Estimated by a model fitted to DFT

[ML-HSE06] monoclinic HfO2 (P2_1/c), nickel incorporated on the hafnium sublattice neighboring sulfur incorporated on the oxygen sublattice (remark: shallow levels aren't counted): transition level ε(+6/+4) measured down from the CBM = 5.2 eV